Si<sub>2</sub>Ge<sub>3</sub>(331) (Fm-3m), from the bulk band edges by ML-r2SCAN => valence band maximum below the vacuum level 4.89 eV
NaGaP (sodium gallium phosphide) (C2/m), carriers: electrons by ML-HSE06 with spin-orbit coupling where it matters, over all directions => electron effective mass 0.30 m_e
Mg<sub>3</sub>ZnTe<sub>4</sub> (magnesium zinc telluride) (P-43m), Sb<sub>Te</sub> defect by ML-r²SCAN+rVV10 with HSE06 band edges (remark: further charges may be stable) => (0/-1) level relative to the valence band maximum 1.05 eV
glassy Ti–Al–Co (45 at.% Ti, 31 at.% Al and 24 at.% Co) by ML-r2SCAN (remark: a learned potential made the glass) => ρ 4.94 g/cm³
BaHfWO<sub>6</sub> (barium hafnium tungsten oxide) (P2<sub>1</sub>2<sub>1</sub>2<sub>1</sub>), (001) slab, from the bulk band edges by ML-HSE06 => valence band maximum below the vacuum level 7.33 eV
Ca<sub>2</sub>Cl<sub>3</sub>F (C2/c) by ML-r2SCAN => ion-clamped dielectric constant (r²SCAN) 2.79
hexagonal Zr(0001) on trigonal SrMg<sub>2</sub>N<sub>2</sub>(10-11) by ML-r²SCAN+rVV10 (remark: this method failed a lab check) => separation work 1.53 J/m^2
ErRh2B2C (I4/mmm) by ML-r2SCAN (remark: without LO-TO splitting) => top zone-centre optical mode 1275 cm^-1
Al alloyed with Rh (T = 650 K) by ML-r2SCAN => free energy change per solute atom on segregation from the bulk to grain boundaries -0.51 eV
SrC4O9 (P321) by ML-r2SCAN => ion-clamped dielectric constant (r²SCAN) 2.40
ML GeS on an Os(0001) electrode by ML-r²SCAN+rVV10 with HSE06 band edges (remark: this method failed a lab check) => n-type Schottky barrier height 0.92 eV
RbCa3Cu3Pd (Cm) by ML-r2SCAN => plasma energy ħω_p 3.19 eV
P42/mnm MgF2(100) on Fm-3m Mg2Sn(110), fit 2 by ML-r²SCAN+rVV10 with HSE06 band edges => VBO (MgF<sub>2</sub> relative to Mg<sub>2</sub>Sn) -7.25 eV
ML MoSSe (Se side down) on a Mg(10-10) electrode by ML-r²SCAN+rVV10 with HSE06 band edges (remark: this method failed a lab check) => n-type Schottky barrier height 0.55 eV
TlGe52Bi (R3m) by ML-r2SCAN => electron effective mass 0.105 m_e
cubic CdS(110) covered by MAX-phase Ti<sub>2</sub>AlN(0001), lattice match 2 by ML-r²SCAN+rVV10 with HSE06 band edges (remark: this method failed a lab check) => n-type Schottky barrier height -0.12 eV
Hf2Al (I4/mcm), neutral Hf vacancy, Hf-rich by ML-r2SCAN => formation enthalpy 3.42 eV
In<sub>0.5</sub>Ga<sub>0.5</sub>As<sub>0.9375</sub>Sb<sub>0.0625</sub>/In<sub>0.6875</sub>Ga<sub>0.3125</sub>As<sub>0.5625</sub>P<sub>0.4375</sub> interface (substrate: In<sub>0.8125</sub>Al<sub>0.1875</sub>P(001)) by ML-HSE06+SOC (remark: this method failed a lab check) => VBO (In<sub>0.5</sub>Ga<sub>0.5</sub>As<sub>0.9375</sub>Sb<sub>0.0625</sub> relative to In<sub>0.6875</sub>Ga<sub>0.3125</sub>As<sub>0.5625</sub>P<sub>0.4375</sub>) 0.28 eV
VPd<sub>2</sub>/diamond(111) Schottky contact by ML-r2SCAN => interfacial energy 3.40 J/m^2
ML antimonene on a Ni(111) electrode by ML-r²SCAN+rVV10 with HSE06 band edges (remark: this method failed a lab check) => n-type Schottky barrier height 0.89 eV
Ca-Mg-Pd compound CaMg<sub>9</sub>Pd<sub>3</sub> (C2/m), (100) slab by ML-r2SCAN => specific surface energy 0.92 J/m^2
CuAu(101) on MoB(110) by ML-r²SCAN+rVV10 (remark: this method failed a lab check) => ideal work of separation (W<sub>sep</sub>) 2.86 J/m^2
Si<sub>0.41</sub>Ta<sub>0.33</sub>Hf<sub>0.26</sub>O<sub>x</sub> glass by ML-r2SCAN (remark: a learned potential made the glass) => static relative permittivity 9.8
Th<sub>3</sub>RuTe<sub>2</sub> (thorium ruthenium telluride) (C2/m), (131) slab by ML-r²SCAN+rVV10 => E<sub>vac</sub> − E<sub>F</sub> 3.32 eV
amorphous Sn62Sb23Al15 oxide by ML-r2SCAN (remark: a learned potential made the glass) => static relative permittivity 13.8
SrP<sub>2</sub> (strontium phosphide) (P2<sub>1</sub>/c), C<sub>P</sub> defect by ML-HSE06 (remark: further charges may be stable) => (+1/0) level relative to the valence band maximum 0.26 eV
Hf<sub>8</sub>GeSi<sub>7</sub> (P-1) by ML-r²SCAN, quasi-harmonic to first order => average linear CTE at room temperature (r2SCAN) 7.6 ppm/K
GaAs/GaP interface (substrate: AlAs<sub>0.9375</sub>Sb<sub>0.0625</sub>(001)) by ML-HSE06+SOC (remark: this method failed a lab check) => CBO (GaP relative to GaAs) 0.03 eV
Ta-Mn-Fe-Ir compound TaMn<sub>5</sub>Fe<sub>3</sub>Ir<sub>3</sub> (Cmcm) by ML-r2SCAN => enthalpy of formation -0.24 eV/atom
Al-B-La-O-N glass (cation ratio Al:B:La = 58:27:15, N/(N+O) = 0.36) by ML-r²SCAN+rVV10 (remark: a learned potential made the glass) => Young's modulus of elasticity 123 GPa
LaW2As5 (P21/c), (10-1) surface by ML-r2SCAN => E<sub>vac</sub> − E<sub>F</sub> 4.45 eV
Fd-3m YIr2(110) on Pnma CaZrO3(010), fit 2 by ML-r²SCAN+rVV10 with HSE06 band edges (remark: this method failed a lab check) => n-type Schottky barrier height 1.84 eV